Machine-learning estimates, not calculations

| compound | symmetry | system | method | result |
|---|---|---|---|---|
| 3C-SiC | - | substitutional antimony on the silicon sublattice beside beryllium at a silicon site | estimated HSE06 | fixed-charge binding energy (q = -1) 1.01 eV |
| HfO2 | P21/c | migration of interstitial selenium, monoclinic, charge +4 | estimated r2SCAN | migration barrier 2.82 eV |